(1 1 0) MgMo6S8 surface [No. 2] / ML-r²SCAN+rVV10 / WF: 5.19 eV
(10-14) Mo3N surface [No. 167] / ML-DFT (r2SCAN) / WF: 4.04 eV
(0 4 1) MgIrZn surface [No. 63] / ML-DFT (r2SCAN) / WF: 3.89 eV
(11-20) Ti9CrPt2 surface [No. 166] / ML-DFT (r2SCAN) / WF: 3.68 eV
Ba5P9 [Fdd2], (010) surface / ML-r²SCAN+rVV10 / WF: 2.81 eV
(0 1 3) Mg6Sn5Bi surface [No. 71] / ML-DFT (r2SCAN) / WF: 3.91 eV
BaPt2Au3 [P6/mmm], (21-30) surface / ML-DFT (r2SCAN) / WF: 3.83 eV
(1 5 0) Sc3GeAs2 surface [No. 71] / ML-r²SCAN+rVV10 / WF: 4.41 eV
Nb5Si3 [P63/mcm], (10-12) surface / ML-DFT (PBEsol) / WF: 4.30 eV
Y4CoTe [R3m], (0001) surface / ML-vdW-DF3-opt2 / WF: 3.74 eV
(1 0 0) Ba2Mo3ZnGe4 surface [No. 132] / ML-DFT (r2SCAN) / WF: 3.39 eV
(0 0 1) SrMg4Ge3 surface [No. 123] / ML-DFT (r2SCAN) / WF: 2.86 eV
Ca2Co2As2C [C2/m], (20-1) surface / ML-DFT (r2SCAN) / WF: 3.43 eV
TaCo2MoAs2 [R-3], (10-14) surface / ML-DFT (r2SCAN) / WF: 4.33 eV
OHf3 [P63/mmc], (0001) surface / ML-DFT (r2SCAN) / WF: 4.28 eV
(1 1 -2) AcRhSn3 surface [No. 12] / ML-DFT (r2SCAN) / WF: 3.82 eV